ML-HSE06 with spin–orbit coupling gives the GaP$_{0.5625}$As$_{0.4375}$–MgTe$_{0.25}$S$_{0.75}$ heterointerface on a (001) GaAs substrate (remark: this method failed a lab check) a valence band lineup (GaAs$_{0.4375}$P$_{0.5625}$ measured from MgS$_{0.75}$Te$_{0.25}$) of 0.96 eV.